Machine-learning estimates, not calculations

{"compound": "BaBiO3 (10-1)/ZnTe (110)", "method": "ML-predicted r2SCAN+rVV10", "ideal work of separation [J m⁻²]": 1}
{"compound": "Ba2Nb5O9 (001)/CuAu3 (111)", "method": "ML-predicted r2SCAN+rVV10", "ideal work of separation [J m⁻²]": 1.63}
{"compound": "Nb3Sn (100)/tetragonal HfO2 (001)", "method": "ML-predicted r2SCAN+rVV10", "remark": "this method failed a lab check: work of separation", "ideal work of separation [J m⁻²]": 2.07}
{"compound": "hexagonal La (0001)/Hf (10-11)", "method": "ML-predicted r2SCAN+rVV10", "ideal work of separation [J m⁻²]": 2.5}
{"compound": "I-42d ZnSiAs2(110) on Pnma YCrO3(001)", "method": "ML-predicted r2SCAN+rVV10", "ideal work of separation [J m⁻²]": 1.58}
{"compound": "Ti5Si3 (0001)/TiAl (101)", "method": "ML-predicted r2SCAN+rVV10", "ideal work of separation [J m⁻²]": 3.56}
{"compound": "TiW (100) [bcc (100)]/PbTe (110)", "method": "ML-predicted r2SCAN+rVV10", "remark": "this method failed a lab check: work of separation", "ideal work of separation [J m⁻²]": 1.84}
{"compound": "Pt2Ge3 (001)/Be (10-10)", "method": "ML-predicted r2SCAN+rVV10", "ideal work of separation [J m⁻²]": 2.64}
{"compound": "Pm-3m PrB6(111) on Fm-3m LaSe(100)", "method": "ML-predicted r2SCAN+rVV10", "ideal work of separation [J m⁻²]": 1.24}
{"compound": "Co2MnGe (111)/AgGaSe2 (101)", "method": "ML-predicted r2SCAN+rVV10", "remark": "this method failed a lab check: work of separation", "ideal work of separation [J m⁻²]": 2.05}
{"compound": "Sb (0001) deposited on MoB2 (01−12) (rhombohedral MoB2 structure)", "method": "ML-predicted r2SCAN+rVV10", "remark": "this method has passed no lab check, and failed one on pairs that react", "ideal work of separation [J m⁻²]": 1.38}
{"compound": "ZnCl2 (010)/hexagonal MoTe2 (0001)", "method": "ML-predicted r2SCAN+rVV10", "ideal work of separation [J m⁻²]": 0.25}
{"compound": "tetragonal ZrO2 (101)/InI (001)", "method": "ML-predicted r2SCAN+rVV10", "ideal work of separation [J m⁻²]": 0.5}
{"compound": "Ti2InN (0001)/SrSn (111)", "method": "ML-predicted r2SCAN+rVV10", "ideal work of separation [J m⁻²]": 2.45}
{"compound": "LuS (100)/NbIr (100)", "method": "ML-predicted r2SCAN+rVV10", "ideal work of separation [J m⁻²]": 3.2}
{"compound": "NiAl (110) deposited on BaO-terminated BaTiO3 (001) (cubic perovskite structure)", "method": "ML-predicted r2SCAN+rVV10", "remark": "this method failed a lab check: a work of adhesion's change between two substrates", "ideal work of separation [J m⁻²]": 0.75}